Output of a DFT surrogate for materials that may not exist (not simulated directly):

Crystal & Space group & Case & Theory & Remark & Result \\
\hline
Sr2Ag2H16Pt2S & Cmcm & - & ML-r2SCAN meta-GGA & - & electronic part of the relative permittivity (εel) 5.32 \\
ZnEuGeS4 & Fddd & - & ML-r2SCAN meta-GGA & - & compression modulus 42.5 GPa \\
GaAgSeS4 & Imma & - & ML-r2SCAN meta-GGA & - & hole effective mass mh* 0.84 m₀ \\
MgCo2Mn2Sb2 & P-4m2 & - & ML-r2SCAN meta-GGA & - & ΔHf -0.18 eV atom⁻¹ \\
Co3FeMg2 & R-3m & - & ML-DFT (PBEsol) & - & electrical resistivity at 300 K 10.1 uOhm cm \\
ordered Ta2.2Nb0.8B4 & Immm & - & ML-r2SCAN meta-GGA & - & predicted bandgap 0.00 eV \\
FeNi2Rh9 & P4/mmm & (112) surface & ML-r2SCAN meta-GGA & - & E_surf 2.19 J/m² \\
GaYS3 & Pnma & - & ML-HSE06 hybrid DFT & - & predicted bandgap 2.87 eV \\
amorphous Nb89Sr11 oxynitride with 11% N & - & - & ML-r²SCAN with HSE06's shift & a learned potential made the glass; this method failed a lab check & predicted Tauc gap 3.72 eV \\
72.6SnO2-10.1B2O3-8.9Ga2O3-8.3ZrO2 glass (mol%) & - & - & ML-r²SCAN+rVV10 & a learned potential made the glass & formation energy -2.00 eV atom⁻¹ \\
SrCN2(01-12)/SeO2(100) interface & - & - & ML-r²SCAN+rVV10 with HSE06 band edges & - & valence band lineup (SrCN2 measured from SeO2) 3.14 eV \\
Ti4Ca3BaO12 & P2/m & oxygen vacancy (V_{O}) diffusion, ion charge: -2, path: the easiest & ML-r²SCAN on a learned potential's paths & - & migration barrier 0.61 eV \\
AlZn(11-20) slab & P63/mmc & - & ML-r²SCAN+rVV10 & - & work function Φ 4.31 eV \\
CuSm2Ge3(10-11) slab & P6/mmm & - & ML-r2SCAN meta-GGA & - & work function Φ 3.45 eV \\
AlSb/In0.1875Al0.8125Sb on Al0.5625Ga0.4375Sb(001) & - & - & ML-HSE06 with spin–orbit coupling & this method failed a lab check & conduction band lineup (In0.1875Al0.8125Sb measured from AlSb) 0.01 eV \\
Na2Si4O9 & Pmmn & - & ML-r²SCAN+rVV10 & - & ΔHf -2.85 eV atom⁻¹ \\
ZnNi9Ta2 & P4/mmm & - & ML-DFT (PBEsol) & - & shear modulus G 108 GPa \\
ScGe2(021)/TiO2(100) [P42/mnm] & - & - & ML-r²SCAN+rVV10 with HSE06 band edges & this method failed a lab check & n-type Schottky barrier height 0.47 eV \\
SrUHfS6 & P-31c & - & ML-r²SCAN+rVV10 & - & electron effective mass 18.5 m₀ \\
amorphous Y39Ta37Si24 oxynitride with 40% N & - & - & an ML model of a learned potential & - & volumetric mass density 6.04 g cm⁻³ \\
Ga8Zn6Y4GeSb & Pmmm & - & ML-r2SCAN meta-GGA & - & shear modulus G 40.1 GPa \\
Ba3ZnO4 & R-3c & - & ML-r²SCAN+rVV10 & - & directionally averaged lattice thermal conductivity κl at 300 K for a monoisotopic composition (Peierls–Boltzmann equation, r2SCAN) 2.11 W/m·K \\
Zn3PtCa4 & P-6m2 & - & ML-r2SCAN meta-GGA & - & ΔHf -0.43 eV atom⁻¹ \\
Cs2GdYBr3Cl3 & C2 & - & ML-HSE06 hybrid DFT & - & predicted bandgap 1.14 eV \\
Na2PtCuAl4Si2 & P4mm & - & ML-r2SCAN meta-GGA & - & compression modulus 69 GPa \\
Zn5W & R-3c & - & ML-r2SCAN meta-GGA & - & shear modulus G 70 GPa \\
CsYS2 & I4mm & interstitial Y & ML-HSE06 hybrid DFT & further charges may be stable & E(+/0) - E_VBM 3.01 eV \\
Si0.55Sc0.45O1.291N0.323 glass & - & - & ML-r2SCAN meta-GGA & a learned potential made the glass & predicted energy gap including band tails 3.37 eV \\
interface between largely disordered TaTl and a-HfO2 & - & - & ML-r2SCAN meta-GGA & a learned potential made the glass & unrelaxed work of adhesion 1.21 J/m² \\
amorphous Al75Si25 oxynitride with 23% N & - & - & ML-r²SCAN with HSE06's shift & a learned potential made the glass; this method failed a lab check & predicted Tauc gap 5.18 eV \\
FeB7As8O32 & I-4 & - & ML-r²SCAN+U and HSE06 & - & total (electronic + ionic) dielectric constant 6.06 \\
Pb2LaNa(110) slab & P4/mmm & - & an ML model of the study of adsorption in HSE06 (starting from r²SCAN+D4's structures) & - & ΔE_ads(CO) at the HSE06 level -0.75 eV \\